Estimates for ideal, clean interfaces

Compound & Theory & Remark & Work of separation [J/m²] \\
\hline
Re(0001)/NbTe$_{4}$(111) junction & ML-estimated r2SCAN+rVV10 & - & 2.34 \\
ScAl$_{3}$(110)/Mo$_{3}$Ga(110) junction & ML-estimated r2SCAN+rVV10 & - & 4.54 \\
CuMnAs(001)/SmSI(0001) junction & ML-estimated r2SCAN+rVV10 & this method failed a lab check: work of separation & 0.55 \\
I-4 ZnAl2Se4(100) on Cmc21 Ca3Ti2O7(100) & ML-estimated r2SCAN+rVV10 & - & 0.36 \\